Machine-learning estimates, not calculations

Task: estimate the surrogate r²SCAN+rVV10 result for Fm-3m MgO(100) on R-3m AgScO2(01-12).
Answer: work of separation 0.85 J/m²